orthorhombic Al4Sr2Ba in Immm, #71
functional: ML-r2SCAN
free-carrier plasma frequency: 2.6 eV

single-layer MoSe2/Cd(0001)
functional: ML-r²SCAN+rVV10 with HSE06 band edges
remark: this method failed a lab check
φBn: 0.4 eV

rhombohedral Rh12Pd5Ni8Cu10 in R-3m, #166
functional: ML-r2SCAN
shear modulus: 83 GPa

monolayer PdSe2 on 1T-TaS2
functional: ML-r²SCAN+rVV10 with HSE06 band edges
remark: this method failed a lab check
φBn: 1.4 eV